# A fitted model's guesses for materials that may not exist

ML-r2SCAN+rVV10 with HSE06 band edges run on Fm-3m Ir(100) on Pbcn AlTaO4(010) (remark: this method failed a lab check) finished: electron barrier = 1.57 eV
ML-r2SCAN+rVV10 with HSE06 band edges run on Fm-3m Pt(100) on Immm Sr2PdO3(001) (remark: this method failed a lab check) finished: electron barrier = 0.73 eV
ML-r2SCAN+rVV10 with HSE06 band edges run on cubic ScPt3 (110)/α-Mg3Sb2 (0001) interface (remark: this method failed a lab check) finished: electron barrier = 0.25 eV
ML-r2SCAN+rVV10 with HSE06 band edges run on orthorhombic IrSi (011)/orthorhombic Sr2Si (010) interface (remark: this method failed a lab check) finished: electron barrier = 0.40 eV
ML-r2SCAN+rVV10 with HSE06 band edges run on orthorhombic ScGe2 (010)/trigonal BaMg2P2 (0001) interface, lattice match 3 (remark: this method failed a lab check) finished: electron barrier = 0.44 eV
ML-r2SCAN+rVV10 with HSE06 band edges run on orthorhombic NiGe (011)/orthorhombic Ta3N5 (001) interface (remark: this method failed a lab check) finished: electron barrier = 0.28 eV
ML-r2SCAN+rVV10 with HSE06 band edges run on hexagonal Hf (0001)/tetragonal CuAlS2 (101) interface (remark: this method failed a lab check) finished: electron barrier = 1.29 eV
ML-r2SCAN+rVV10 with HSE06 band edges run on orthorhombic Nb5B6 (010)/orthorhombic As2SO6 (001) interface (remark: this method failed a lab check) finished: electron barrier = 2.91 eV
ML-r2SCAN+rVV10 with HSE06 band edges run on rock-salt InTe (111)/cubic CdSe (110) interface (remark: this method failed a lab check) finished: electron barrier = 0.04 eV
ML-r2SCAN+rVV10 with HSE06 band edges run on Fm-3m La(111) on I-42d CuGaS2(110) (remark: this method failed a lab check) finished: electron barrier = 0.67 eV
ML-r2SCAN+rVV10 with HSE06 band edges run on hexagonal Sm (0001)/rhombohedral BaTiF6 (11-20) interface (remark: this method failed a lab check; 4f levels left out) finished: electron barrier = 0.45 eV
ML-r2SCAN+rVV10 with HSE06 band edges run on tetragonal FeNi (101)/anti-Ruddlesden-Popper Ca4P2O (101) interface (remark: this method failed a lab check) finished: electron barrier = 0.50 eV
ML-r2SCAN+rVV10 with HSE06 band edges run on P63/mmc Mo2GaC(0001) on Fm-3m Li3Sb(111) (remark: this method failed a lab check) finished: electron barrier = 0.13 eV
ML-r2SCAN+rVV10 with HSE06 band edges run on tetragonal CoPt (101)/loellingite FeAs2 (010) interface (remark: this method failed a lab check) finished: electron barrier = 0.35 eV
ML-r2SCAN+rVV10 with HSE06 band edges run on orthorhombic Ru5Si3 (100)/trigonal La2O3 (0001) interface (remark: this method failed a lab check) finished: electron barrier = 2.21 eV
ML-r2SCAN+rVV10 with HSE06 band edges run on P42/mnm IrO2(110) on Fm-3m CdO(100), fit 2 (remark: this method failed a lab check) finished: electron barrier = -0.71 eV